Formula & Space group & Case & Method & Remark & Result \\
\hline
CaGa$_2$Ni$_2$ & I4/mmm & neutral point defect V$_{Ca}$, Ca-rich & ML-DFT (r2SCAN) & - & E$_f$ 3.25 eV \\
Tl2InPaS4 & R32 & S vacancy & ML-hybrid DFT (HSE06) & further charges may be stable & (+/0) charge transition level above the VBM 1.00 eV \\
(10$\bar{2}$)-oriented LiSe surface & C2/m & - & ML-r²SCAN+rVV10 & - & ionisation energy 4.93 eV \\
EuH$_9$C$_5$N$_2$O$_8$ & C2 & - & ML-DFT (r2SCAN) & - & ion-clamped dielectric constant (r²SCAN) 2.84 \\
Ga12Co3As6H2Ru & P3m1 & - & ML-DFT (r2SCAN) & - & estimated VBM–CBM gap 0.00 eV \\
Ca$_4$Cd$_3$Hf$_8$O$_{24}$Zn & Pm & point defect V$_{Cd}$ & ML-hybrid DFT (HSE06) & further charges may be stable & (0/−) charge transition level above the VBM 0.83 eV \\
HfZrMn2Bi4S12 & P1 & - & ML-hybrid DFT (HSE06) & - & estimated VBM–CBM gap 1.80 eV \\
Ge$_2$NiO$_{36}$Sr$_{18}$Ti$_6$ & Fmmm & - & ML-DFT (r2SCAN) & - & m$_h$* 2.32 m_e \\
film of Pt (001) on MgB-terminated MgB$_2$ (10$\bar{1}$4) & - & - & ML-r²SCAN+rVV10 & this method failed a lab check & W$_{sep}$ 4.25 J/m² \\
CuGaSe$_4$Zn$_2$ & I$\bar{4}$ & Cu and Zn on each other's sites, charge: 0 & ML-r²SCAN+rVV10 & - & defect formation energy E$_{form}$ of a closely spaced antisite pair 0.19 eV \\
(310)-oriented HfMg$_4$N$_4$ surface & C2/c & from the bulk band edges & ML-DFT (r2SCAN) & - & ionisation energy 4.22 eV \\
film of Fd$\bar{3}$m Fe$_3$O$_4$ (110) on Ibam SiSe$_2$ (010) & - & - & ML-r²SCAN+rVV10 & this method failed a lab check & W$_{sep}$ 0.31 J/m² \\
amorphous Hf50La28Si12Y10 oxide & - & - & ML-DFT (r2SCAN) & a learned potential made the glass & low-frequency dielectric constant 18.8 \\
amorphous Al$_{0.8}$Ho$_{0.2}$O$_{0.33}$N$_{0.78}$/Si$_3$Ge interface & - & - & ML-r²SCAN with hybrid band edges & a learned potential made the glass; this method failed a lab check; 4f levels left out & electron tunneling barrier 1.22 eV \\
Cmcm BaCu4S3(011) on I4/mmm Cs2HgO2(001) & - & - & ML-r²SCAN+rVV10 & this method failed a lab check & W$_{sep}$ 0.32 J/m² \\
crystalline YTaN2 on amorphous HfSiO4 & - & - & ML-DFT (r2SCAN) & a learned potential made the glass & unrelaxed work of adhesion 1.53 J/m² \\